# ML estimates (not calculations)

ML-r2SCAN predicts that the (01-12) surface of La3Zn2Si2 (R3m) has a surface energy of 1.03 J/m2.

an ML model of a dielectric-dependent hybrid with spin–orbit coupling gives β-In0.25Ga1.75O3/β-Al0.25In0.25Ga1.5O3 on β-Al0.25In0.25Ga1.5O3(010) (remark: this method failed a lab check) an electron barrier from the first layer into the second of 0.21 eV.

ML-HSE06 gives the Sb_Te defect in ruthenium ditelluride (RuTe2) (Pnnm) (remark: further charges may be stable) a transition level above valence band (0/-1) of 0.00 eV.

ML-r2SCAN+rVV10 gives the Ni(100)–1L-phosphorene interface a unrelaxed work of separation of 4.22 J/m².

ML-r2SCAN+U+rVV10 gives TiFeSnF10 (P1) a shear modulus of 21.6 GPa.

ML-r2SCAN+rVV10 gives Ba11MgTlHRh2 (P-6m2) a formation energy of -0.20 eV/atom.

ML-r2SCAN+rVV10 gives CuZn(110)/SnO(001) (remark: this method failed a lab check) a work of separation of 0.92 J/m².

an ML model of the study of adsorption in HSE06 (starting from r2SCAN's structures) gives the (001) surface of Nd2B2Ga (Immm) an adsorption energy of H by HSE06 of -0.64 eV.

ML-HSE06 with spin–orbit coupling gives the In0.125Ga0.875As0.625Sb0.375–In0.6875Al0.0625Ga0.25As heterointerface, pseudomorphic on Zn0.25Cd0.75Se(001) (remark: this method failed a lab check) an electron barrier from the first layer into the second of -0.29 eV.

ML-r2SCAN gives Ga1 Nb1 O2 (P3m1) a shear modulus of 59 GPa.

ML-r2SCAN predicts that Mo1 S8 W3(11-22) surface (P-6m2) has an ionization potential of 5.25 eV.

ML-r2SCAN+rVV10 gives monolayer PtSe2 on CoSi2(111) a unrelaxed work of separation of 0.71 J/m².

ML-r2SCAN gives Bi2 Mo1 O6 (C2/m) an electronic permittivity by r2SCAN of 6.45.

ML-r2SCAN predicts that VMoCoAuZnSi (P4/nmm) has a predicted band gap of 0.00 eV.

ML-r2SCAN+rVV10 gives Cs1 Mg1 Te3 Tm1 (Cmcm) a hole mass of 0.56 m_e.

ML-r2SCAN predicts that Al4 Au1 La2 Pd3 (P-4m2) has a plasma frequency of 4.30 eV.